Estimates, from a fitted model

# ML-estimated direct bandgap [eV]
ZnSiSb2: 1.40
Bi2Ca3Cl9H18N3: 4.00
PrRbO2: 4.89
Cs2Br4.76AgSbI1.24: 2.19
In4Cd2Cr2S11: 2.12
Co(SnP)3: 0.65
Ta0.61Hf0.5N0.39O1.5: 1.53
PdCs4I6: 1.81
Rb2ZnSiS4 (space group Pmn21): 4.58
SrGa2S4: 4.16